Estimated by a model fitted to DFT

crystal, theory, remark, W_sep [J m-2]
cobalt digermanide (110) (Cmce) covered by Cu2SnTe3(010) (Imm2), surrogate r2SCAN+rVV10, -, 1.59
I4/mmm Cs2HgO2(110) on Pm-3m CsCl(100), surrogate r2SCAN+rVV10, -, 0.24
La10Si8O3(10-10) (P6/mmm) covered by aluminum(110) (Fm-3m), surrogate r2SCAN+rVV10, -, 1.7
lead(001)/ruthenium dioxide (101) (rutile structure) interface, surrogate r2SCAN+rVV10, "this method has passed no lab check, and failed one on pairs that react", 1.24
dicobalt boride (110) (I4/mcm) covered by iron platinum (101) (P4/mmm), surrogate r2SCAN+rVV10, -, 3.7
Ca3SnO(110) (Pm-3m) covered by SmRh(110) (Pm-3m), surrogate r2SCAN+rVV10, this method failed a lab check: work of separation, 1.34
Ti5Te4(100) (I4/m) covered by dinickel germanide (001) (Pnma), surrogate r2SCAN+rVV10, -, 1.54
molybdenum diboride (10-11) (R-3m) covered by Pt6Si5(001) (P21/m), surrogate r2SCAN+rVV10, -, 3.94
cadmium telluride (110) (F-43m) covered by niobium nitride (10-11) (P-6m2), surrogate r2SCAN+rVV10, this method failed a lab check: work of separation, 1.85
trinickel silicide (100) (Pm-3m) covered by Pt2Ge(10-10) (P-62m), surrogate r2SCAN+rVV10, -, 4.45
Pa-3 RuS2(100) on R-3c LaAlO3(01-12), surrogate r2SCAN+rVV10, -, 0.69
BaMoO3(100) (Pm-3m) covered by Ti3InN(100) (Pm-3m), surrogate r2SCAN+rVV10, -, 5
indium antimonide (110) (F-43m) covered by MnIr(101) (P4/mmm), surrogate r2SCAN+rVV10, this method failed a lab check: work of separation, 1.91
dimolybdenum nitride (001) (I41/amd) covered by NdPt2(100) (Fd-3m), surrogate r2SCAN+rVV10, -, 2.88
scandium(III) telluride (001) (Fddd) covered by lithium iodide (100) (Fm-3m), surrogate r2SCAN+rVV10, -, 0.29
Ag2BaSnS4(001) (I222) covered by red lead (100) (Pbam), surrogate r2SCAN+rVV10, -, 0.39